Surrogate-model predictions

At the ML-estimated r2SCAN+rVV10 level, tetragonal WSi2(101) deposited on cubic V3Si(111) shows a W_sep of 4.3 J m⁻². According to ML-estimated r2SCAN+rVV10, cubic Cu(100) deposited on tetragonal YB4(001) has a W_sep of 3.12 J m⁻². At the ML-estimated r2SCAN+rVV10 level, tetragonal K2PdCl4(100) deposited on rhombohedral NaYS2(0001) shows a W_sep of 0.72 J m⁻². At the ML-estimated r2SCAN+rVV10 level, V(110) on TiO2(001) (brookite structure) (remark: this method failed a lab check: a work of adhesion's change between two substrates) shows a W_sep of 2.86 J m⁻². According to ML-estimated r2SCAN+rVV10, orthorhombic Pd7Se4(110) deposited on orthorhombic AlGaN2(010) [wurtzite (10-10)] (remark: this method failed a lab check: work of separation) has a W_sep of 1.67 J m⁻². At the ML-estimated r2SCAN+rVV10 level, P63/mmc Nd(0001) on P3121 AlPO4(0001) (remark: this method failed a lab check: work of separation) shows a W_sep of 2.03 J m⁻². According to ML-estimated r2SCAN+rVV10, Pnma MoO3(100) on F-43m GaP(100) has a W_sep of 0.85 J m⁻². According to ML-estimated r2SCAN+rVV10, cubic Co(100) deposited on W(110) (Pm-3n) has a W_sep of 5.08 J m⁻². According to ML-estimated r2SCAN+rVV10, tetragonal Fe2B(001) deposited on rhombohedral LiPb(11-20) has a W_sep of 2.05 J m⁻². According to ML-estimated r2SCAN+rVV10, hexagonal Os(10-11) deposited on cubic Cu15Si4(110) has a W_sep of 4.79 J m⁻². At the ML-estimated r2SCAN+rVV10 level, I-4 Ni3P(100) on Fm-3m CaTe(100) (remark: this method failed a lab check: work of separation) shows a W_sep of 1.49 J m⁻². According to ML-estimated r2SCAN+rVV10, rhombohedral Bi(0001) deposited on cubic TbZn(111) has a W_sep of 1.96 J m⁻². According to ML-estimated r2SCAN+rVV10, cubic YIr2(100) deposited on orthorhombic PdSe2(001) (remark: this method failed a lab check: work of separation) has a W_sep of 2.66 J m⁻². According to ML-estimated r2SCAN+rVV10, orthorhombic Ti6Ge5(110) deposited on cubic Au(100) has a W_sep of 2.87 J m⁻². At the ML-estimated r2SCAN+rVV10 level, tetragonal Ti5Se4(100) deposited on tetragonal RuIn3(101) (remark: this method failed a lab check: work of separation) shows a W_sep of 1.43 J m⁻². According to ML-estimated r2SCAN+rVV10, Cu(001) on NbO(110) (niobium monoxide structure) (remark: this method has passed no lab check, and failed one on pairs that react) has a W_sep of 2.61 J m⁻². At the ML-estimated r2SCAN+rVV10 level, cubic FeRh(110) deposited on tetragonal CuAlS2(110) (remark: this method failed a lab check: work of separation) shows a W_sep of 1.76 J m⁻². According to ML-estimated r2SCAN+rVV10, tetragonal CoPt(100) deposited on orthorhombic Cr3C2(001) has a W_sep of 5.03 J m⁻². At the ML-estimated r2SCAN+rVV10 level, P3121 BiPO4(10-10) on I41/amd TbAsO4(100) shows a W_sep of 1.02 J m⁻². According to ML-estimated r2SCAN+rVV10, tetragonal MnAl(201) deposited on cubic Pt(100) has a W_sep of 5.11 J m⁻². According to ML-estimated r2SCAN+rVV10, cubic TbZn(110) deposited on tetragonal NbAs(103) has a W_sep of 2.52 J m⁻². According to ML-estimated r2SCAN+rVV10, cubic Ir2P(111) deposited on orthorhombic CsS(010) (remark: this method failed a lab check: work of separation) has a W_sep of 1.01 J m⁻². At the ML-estimated r2SCAN+rVV10 level, hexagonal Mg(10-10) deposited on hexagonal ZnO(10-10) (remark: this method failed a lab check: work of separation) shows a W_sep of 2.04 J m⁻². At the ML-estimated r2SCAN+rVV10 level, trigonal Ta2C(0001) deposited on cubic ScNi2(110) shows a W_sep of 4.74 J m⁻². According to ML-estimated r2SCAN+rVV10, orthorhombic Co2Si(001) deposited on cubic LaPb3(100) has a W_sep of 2.31 J m⁻². At the ML-estimated r2SCAN+rVV10 level, cubic NdHg(111) deposited on rhombohedral NiBr2(0001) (remark: this method failed a lab check: work of separation) shows a W_sep of 0.91 J m⁻². According to ML-estimated r2SCAN+rVV10, cubic ZnSe(100) deposited on monoclinic ZnAs2(100) has a W_sep of 0.58 J m⁻². At the ML-estimated r2SCAN+rVV10 level, tetragonal Ti5Se4(110) deposited on tetragonal Ta3B2(111) shows a W_sep of 2.59 J m⁻². According to ML-estimated r2SCAN+rVV10, Imm2 Cu2GeTe3(121) on Fm-3m Ir(111) has a W_sep of 2.48 J m⁻². According to ML-estimated r2SCAN+rVV10, orthorhombic YSi(010) deposited on cubic Cu(110) has a W_sep of 2.47 J m⁻². At the ML-estimated r2SCAN+rVV10 level, tetragonal Mo2B(101) deposited on tetragonal Ta2B(211) shows a W_sep of 5.85 J m⁻². At the ML-estimated r2SCAN+rVV10 level, tetragonal CuMnAs(001) deposited on rhombohedral Ba3As2O8(01-12) (remark: this method failed a lab check: work of separation) shows a W_sep of 0.82 J m⁻².